ML-r²SCAN gives Na2CrH5 (P4/mmm) a hole effective mass mh* in the (001) plane of 15.3 m0.

ML-r²SCAN predicts that NaLiCo2Rh2F12 (P-31c) has a hole effective mass mh* in the (001) plane of 26.7 m0.

ML-r²SCAN gives Ra3OsO7 (P4/mbm) a hole effective mass mh* in the (001) plane of 3.2 m0.

ML-r2SCAN+rVV10 predicts that Rb2GeI2F4 (R3) has a hole effective mass mh* in the (001) plane of 3.7 m0.

ML-r2SCAN+rVV10 gives Rb2MgBr2Cl2 (I4/mmm) a hole effective mass mh* in the (001) plane of 2.70 m0.

ML-r²SCAN gives EuHfSbO6 (P312) a hole effective mass mh* in the (001) plane of 5.0 m0.

ML-r2SCAN+rVV10 gives LiBaAcBr6 (P-31c) a hole effective mass mh* in the (001) plane of 7.0 m0.

ML-r2SCAN+rVV10 gives CsTl2ZnBr5 (I4/mcm) a hole effective mass mh* in the (001) plane of 1.03 m0.